These calculated values have been blurred a little, so none is exact

F on O's site next to N on O's site in anatase TiO2 (space group I41/amd) was studied in approximate HSE06 hybrid DFT (remark: F_O–N_O(+8) may not be converged; the host may rearrange around N_O(+7); N_O(+7) may not be converged), where its Eb (energy released on pairing) for (F_O–N_O)^{8+} formed from F_O^{1+} + N_O^{7+} equals -1.17 eV.

Within approximate HSE06 hybrid DFT, a pair made of boron replacing silicon and a nitrogen vacancy defect in β-Si3N4 (remark: B_Si–v_N(-2) has rearranged away from the named sites) is found to have an Eb (energy released on pairing) for (B_Si–Vac_N)^{2-} formed from B_Si^{1-} + Vac_N^{1-} of -0.37 eV.

Mg on Al's site next to interstitial H in α-Al2O3 (space group R-3c) was studied in approximate HSE06 hybrid DFT, where its Eb (energy released on pairing) for (Mg_Al–H_i)^{0} formed from Mg_Al^{1-} + H_i^{1+} equals 0.92 eV.

Within approximate HSE06 hybrid DFT, a pair made of substitutional silver and an interstitial hydrogen atom in diamond cubic Si is found to have an Eb (energy released on pairing) for (Ag_Si–H_i)^{1-} formed from Ag_Si^{0} + H_i^{1-} of 1.47 eV.

A pair made of fluorine replacing oxygen and zinc replacing indium in cubic In2O3 was studied in approximate HSE06 hybrid DFT, where its Eb (energy released on pairing) for neutral pair from neutral constituents equals 2.51 eV.

Within approximate HSE06 hybrid DFT, Al on Zn's site next to Ga on Zn's site in wurtzite ZnO (space group P63mc) is found to have an Eb (energy released on pairing) for (Al_Zn–Ga_Zn)^{2+} formed from Al_Zn^{1+} + Ga_Zn^{1+} of -0.98 eV.

Within approximate HSE06 hybrid DFT, a pair made of boron replacing silicon and an interstitial fluorine atom in 4H-SiC (space group #186) (remark: B_Si–F_i can rearrange into a lower defect) is found to have an Eb (energy released on pairing) for (B_Si–F_i)^{2-} formed from B_Si^{1-} + F_i^{1-} of -0.44 eV.

A pair made of lithium replacing magnesium and an interstitial hydrogen atom in cubic MgO (space group #225) was studied in approximate HSE06 hybrid DFT, where its Eb (energy released on pairing) for Fermi energy at mid-gap equals 1.45 eV.

A pair made of zinc replacing aluminum and an aluminum vacancy defect in wurtzite AlN was studied in approximate HSE06 hybrid DFT (remark: Zn_Al–v_Al can rearrange into a lower defect; v_Al can rearrange into a lower defect), where its Eb (energy released on pairing) for (Zn_Al–Vac_Al)^{3-} formed from Zn_Al^{1-} + Vac_Al^{2-} equals -1.39 eV.

A pair made of aluminum replacing hafnium and tin replacing hafnium in m-HfO2 was studied in approximate HSE06 hybrid DFT, where its Eb (energy released on pairing) for neutral pair from neutral constituents equals 0.9 eV.

Within approximate HSE06 hybrid DFT, a pair made of beryllium replacing gallium and calcium replacing gallium in wurtzite GaN (space group #186) is found to have an Eb (energy released on pairing) for (Be_Ga–Ca_Ga)^{2-} formed from Be_Ga^{1-} + Ca_Ga^{1-} of 0.01 eV.

Within approximate HSE06 hybrid DFT, a pair made of magnesium replacing zinc and an oxygen vacancy defect in monoclinic InGaZnO4 (space group #10) (ordered mixed crystal) is found to have an Eb (energy released on pairing) for (Mg_Zn–Vac_O)^{0} formed from Mg_Zn^{0} + Vac_O^{0} of -0.4 eV.

Within approximate HSE06 hybrid DFT, Be on Ga's site next to Sn on Ga's site in β-Ga2O3 (space group C2/m) is found to have an Eb (energy released on pairing) for neutral pair from neutral constituents of 3.32 eV.

Within approximate HSE06 hybrid DFT, a pair made of zirconium replacing lanthanum and a lanthanum vacancy defect in hexagonal La2O3 (space group #164) (remark: the host may rearrange around Zr_La–v_La(0); the host may rearrange around v_La(-1)) is found to have an Eb (energy released on pairing) for (Zr_La–Vac_La)^{0} formed from Zr_La^{1+} + Vac_La^{1-} of 0.54 eV.

Within approximate HSE06 hybrid DFT, a pair made of aluminum replacing boron and magnesium replacing boron in h-BN (remark: Al_B–Mg_B(+1) has rearranged away from the named sites) is found to have an Eb (energy released on pairing) for (Al_B–Mg_B)^{1+} formed from Al_B^{0} + Mg_B^{1+} of 0.69 eV.

A pair made of substitutional germanium and substitutional sulfur in cubic diamond (C) was studied in approximate HSE06 hybrid DFT, where its Eb (energy released on pairing) for neutral pair from neutral constituents equals 0.03 eV.

Within approximate HSE06 hybrid DFT, a pair made of germanium replacing silicon and an interstitial sodium atom in α-quartz SiO2 (space group #154) (remark: the host may rearrange around Ge_Si–Na_i(-1); the host may rearrange around Na_i(-1)) is found to have an Eb (energy released on pairing) for (Ge_Si–Na_i)^{1-} formed from Ge_Si^{0} + Na_i^{1-} of 2.91 eV.

A pair made of substitutional sulfur and an interstitial oxygen atom in diamond-cubic Ge was studied in approximate HSE06 hybrid DFT, where its Eb (energy released on pairing) for (S_Ge–O_i)^{1+} formed from S_Ge^{1+} + O_i^{0} equals 0.65 eV.

A pair made of nitrogen replacing oxygen and an interstitial hydrogen atom in cuprite (Cu2O) was studied in approximate HSE06 hybrid DFT, where its Eb (energy released on pairing) for neutral pair from neutral constituents equals 2.01 eV.

Within approximate HSE06 hybrid DFT, B on Ga's site next to O on As's site in zinc-blende GaAs (space group F-43m) (remark: B_Ga–O_As(-3) has rearranged away from the named sites; the host may rearrange around O_As(-1)) is found to have an Eb (energy released on pairing) for (B_Ga–O_As)^{3-} formed from B_Ga^{0} + O_As^{1-} + 2 e⁻ of 0.9 eV.

A pair made of antimony replacing silicon and tin replacing germanium in zincblende Si0.5Ge0.5 (space group #216) (ordered mixed crystal) was studied in approximate HSE06 hybrid DFT (remark: Sn_Ge(0) can rearrange into a lower defect), where its Eb (energy released on pairing) for Fermi energy at the conduction band edge equals 0.18 eV.

Within approximate HSE06 hybrid DFT, a pair made of aluminum replacing yttrium and germanium replacing yttrium in cubic Y2O3 (remark: some electrons of Al_Y–Ge_Y(-5) may be the host's own; Al_Y–Ge_Y(-5) may not be converged; some electrons of Ge_Y(-3) may be the host's own) is found to have an Eb (energy released on pairing) for Fermi energy at the conduction band edge of 0.37 eV.

Within approximate HSE06 hybrid DFT, a pair made of rhenium replacing tungsten and a tungsten vacancy defect in 2H-WSe2 (remark: the donor level of Re_W is probably too deep) is found to have an Eb (energy released on pairing) for neutral pair from neutral constituents of 1.48 eV.

Within approximate HSE06 hybrid DFT, Al on Hf's site next to La on Zr's site in HfZrO4 (space group Pc) (an ordered alloy) (remark: Al_Hf–La_Zr(0) can rearrange into a lower defect; the host may rearrange around Al_Hf–La_Zr(0); Al_Hf–La_Zr can rearrange into a lower defect) is found to have an Eb (energy released on pairing) for neutral pair from neutral constituents of 1.39 eV.